A fitted model's guesses (not simulated directly).

When TiCoSi in Pnma is calculated with ML-r2SCAN, the ε$_{2}$^inter(0.75 eV) is 26.2.

When Ta$_{5}$Mg$_{5}$Ca$_{2}$ in C2/m is calculated with ML-r2SCAN, the average volume per atom is 22.5 Å³ per atom.